Surrogate-model predictions

Q: What does estimated HSE06 hybrid DFT give for a defect pair of vanadium at an interstitial site and O at an interstitial site in β-Si3N4 in P63/m, #176 (remark: shallow levels aren't counted)?
A: The E(−/2−) - E_VBM is 5.12 eV.

Task: estimate the ML-estimated HSE06 hybrid DFT result for the (K_i + V_Ge) complex in Ge (remark: shallow levels aren't counted).
Answer: E(0/−) - E_VBM 0.09 eV